# Properties predicted by machine learning

We ran ML-DFT-r2SCAN on a film of V$_{2}$B$_{3}$ on AlGaAs$_{2}$(001) and found that its interfacial energy is 2.01 J/m².
When a film of Mg$_{2}$La on zinc oxide (0001) is calculated with ML-DFT-r2SCAN, the interfacial energy is -6.99 J/m².
We ran ML-DFT-r2SCAN on HfSc$_{4}$C$_{2}$P (P-6m2) and found that its Drude plasma frequency is 2.50 eV.
We ran ML-DFT-r2SCAN on GaInCu$_{2}$S$_{4}$ (I-4) and found that its static k value is 10.4.
We ran ML-r2SCAN with HSE06 band edges on Nd on Ca's site in Ca3MgO4 (Cmmm) (in the growth that favours it most) (remark: further charges may be stable) and found that its E$_{form}$ (E$_{F}$ at midgap) is -0.97 eV.
We ran ML-DD-RSH-CAM on a Zr substitutional on Sc in NaBaScB$_{2}$O$_{6}$ (R-3) (remark: further charges may be stable) and found that its (+/0) level relative to the valence band maximum is 6.56 eV.
When Al$_{3}$Ni$_{2}$Ca$_{5}$ (Cmcm) is calculated with ML-DFT-PBEsol, the bulk resistivity at room temperature is 49 μΩ cm.
When melt-quenched amorphous gallium-germanium-tellurium-selenium (23 at.% Ga, 18 at.% Ge, 46 at.% Te and 13 at.% Se) is calculated with ML-r2SCAN with HSE06's shift (remark: a learned potential made the glass; this method failed a lab check), the estimated optical band gap (Tauc) is 0.81 eV.
When Ba3Sr4Sn4 (Immm) is calculated with ML-r2SCAN, quasi-harmonic to first order, the average linear CTE at 300 K (r2SCAN) is 16.3 ppm/°C.
When the (11-23) surface of MgB (P63/mmc) is calculated with ML-DFT-r2SCAN, the surface energy γ is 1.21 J/m².
When amorphous Nb48Al39La13 oxide is calculated with ML-DFT-r2SCAN (remark: a learned potential made the glass), the static k value is 17.0.
When niobium carbide (100)/zirconium trisulfide monolayer is calculated with ML-r2SCAN+rVV10 with HSE06 band edges (remark: this method failed a lab check), the electron barrier height is 0.01 eV.
We ran ML-DFT-r2SCAN on MnZn$_{4}$OTe$_{4}$ (Cm) and found that its m$_{e}$* is 0.38 m_e.
When BaMg2Zr2O7 (I4/mmm) is calculated with ML-DFT-HSE06, the estimated E$_{g}$ is 4.71 eV.
When the (10-1) surface of Hf4Fe7Si6 (P21/m) is calculated with ML-DFT-r2SCAN, the surface energy γ is 2.30 J/m².
When a Sb monovacancy in GeSb$_{2}$Ir$_{2}$Se$_{4}$ (Pbca) is calculated with ML-DFT-HSE06 (remark: further charges may be stable), the acceptor ionization energy (0/-) is 0.63 eV.
When rubidium scandium double tungstate (RbScW$_{2}$O$_{8}$) (P2/c) is calculated with ML-DFT-r2SCAN, the static k value is 13.7.
When Re$_{4}$Zr$_{3}$Ge$_{4}$ (Immm) is calculated with ML-r2SCAN, quasi-harmonic to first order, the average linear CTE at 300 K (r2SCAN) is 7.1 ppm/°C.
We ran ML-DFT-r2SCAN on ZnDyO$_{3}$ (R3) and found that its r2SCAN-calculated ε$_{inf}$ is 4.80.
When the (310) surface of Ra3Y2Se6 (I4/mmm) is calculated with ML-DFT-r2SCAN, the surface energy γ is 0.44 J/m².
We ran ML-DFT-r2SCAN on the (210) surface of Sc2Zn3Ga2SeS8 (I-4) and found that its surface energy γ is 0.57 J/m².
When MgCrPt6 (P4/mmm) is calculated with ML-DFT-r2SCAN, the shear elastic modulus is 94 GPa.
We ran ML-RPBE on In$_{5}$Y$_{12}$As$_{9}$ (0001) (P31m) and found that its DFT-RPBE adsorption energy E$_{ads}$ of H is -0.13 eV.
When Nb$_{3}$Sc$_{9}$Mg$_{4}$N$_{4}$ (I4/mmm) is calculated with ML-DFT-r2SCAN, the Drude plasma frequency is 2.31 eV.